# Properties predicted by machine learning (not first-principles results)

* Mo$_2$(C$_2$O$_4$)(TeO$_3$)$_2$·4H$_2$O(001) [P$\bar{1}$], from the bulk band edges: ML-r²SCAN+rVV10 valence band maximum below the vacuum level 7.33 eV
* K$_2$PaSbO$_6$ [Fm$\bar{3}$m]: ML-DFT-r2SCAN high-frequency dielectric constant ε$_∞$ (r2SCAN) 3.94
* Cu$_2$CdGeTe$_3$Se [Cm], temperature: 300 K: ML-r²SCAN+rVV10 lattice thermal conductivity without isotope scattering 4.2 W m⁻¹ K⁻¹
* glassy Si$_{0.63}$Al$_{0.37}$O$_{1.81}$: ML-r²SCAN with HSE06's shift (remark: a learned potential made the glass; this method failed a lab check) predicted optical gap E$_{opt}$ from Tauc extrapolation 6.50 eV
* PtSO$_4$ (platinum(II) sulfate) [Im$\bar{3}$m], temperature: 300 K: ML-DFT-r2SCAN lattice thermal conductivity without isotope scattering 8.2 W m⁻¹ K⁻¹
* La$_2$BaGe [P2$_1$/m]: ML-DFT-r2SCAN formation energy per atom -0.47 eV atom⁻¹
* glassy Hf$_{0.77}$Ga$_{0.2}$In$_{0.03}$O$_{1.89}$: ML-r²SCAN+rVV10 (remark: a learned potential made the glass) Young's modulus 143 GPa
* crystalline Ti$_3$YC$_4$ electrode on a-ZrO$_2$: ML-DFT-r2SCAN (remark: a learned potential made the glass) ideal work of separation with unrelaxed surfaces 4.06 J/m²